compound	functional	remark	formation energy E_f [eV/atom]
(SiO₂)₀.₄₈(SrO)₀.₃₂(MgO)₀.₂ glass	ML-r2SCAN	a learned potential made the glass	-3.09
Y₀.₅₃Si₀.₄₇O₁.₂₁₉N₀.₃₄₄ glass	ML-r2SCAN	a learned potential made the glass	-2.96
Ga₈Ge₇As₂₂Te₆₃ glass (at.%)	ML-r2SCAN+D3	a learned potential made the glass	0.03
Ga₀.₆₂Ti₀.₃₈O₁.₁₄₇N₀.₃₆₂ glass	ML-r2SCAN	a learned potential made the glass	-2.11
Ge₂₃Si₉As₃₂Se₃₆ glass (at.%)	ML-r2SCAN+D3	a learned potential made the glass	-0.08
amorphous Al46As28La26 oxide	ML-r2SCAN	a learned potential made the glass	-2.98
(Al₂O₃)₀.₄₈₂(Ta₂O₅)₀.₃₃₆(GeO₂)₀.₁₈₂ glass	ML-r2SCAN	a learned potential made the glass	-2.94
amorphous Si34Mg30Al29Ta7 oxide	ML-r2SCAN	a learned potential made the glass	-2.98
Te₆₀Se₄₀ glass (at.%)	ML-r2SCAN+D3	a learned potential made the glass	0.10
(SrO)₀.₅₄₉(SiO₂)₀.₄₁₅(La₂O₃)₀.₀₃₆ glass	ML-r2SCAN	a learned potential made the glass	-3.22
As₄₁Sb₆Te₅₃ glass (at.%)	ML-r2SCAN+D3	a learned potential made the glass	0.11
amorphous Al49Si38Ti13 oxynitride with 34% N	ML-r2SCAN	a learned potential made the glass	-2.35
(SiO₂)₀.₆₅₈(La₂O₃)₀.₂₄₂(TiO₂)₀.₀₉₉ glass	ML-r2SCAN	a learned potential made the glass	-3.29
Ga₁₀Sb₁₂Te₂₁Se₅₇ glass (at.%)	ML-r2SCAN+D3	a learned potential made the glass	-0.14
Ga₁₀Sb₁₃Se₇₇ glass (at.%)	ML-r2SCAN+D3	a learned potential made the glass	-0.14
amorphous Sb9Mo17Se58S16	ML-r2SCAN+D3	a learned potential made the glass	-0.37
Si₀.₆₇Al₀.₂₉Y₀.₀₄O₁.₂₄₅N₀.₃₉₃ glass	ML-r2SCAN	a learned potential made the glass	-2.48
(Al₂O₃)₀.₄₃(SiO₂)₀.₅₁₉(Y₂O₃)₀.₀₅₂ glass	ML-r2SCAN	a learned potential made the glass	-3.09
Ga₁₈Ge₃₄Te₁₂Se₃₆ glass (at.%)	ML-r2SCAN+D3	a learned potential made the glass	-0.21
Al₉Sb₁₃Se₇₈ glass (at.%)	ML-r2SCAN+D3	a learned potential made the glass	-0.15
As₁₈Sb₂₂Te₁₅Se₄₅ glass (at.%)	ML-r2SCAN+D3	a learned potential made the glass	-0.06
amorphous Si79Ti21 oxynitride with 40% N	ML-r2SCAN	a learned potential made the glass	-2.11
Ge₁₈S₈₂ glass (at.%)	ML-r2SCAN+D3	a learned potential made the glass	-0.11
amorphous La37Si35Al28 oxide	ML-r2SCAN	a learned potential made the glass	-3.32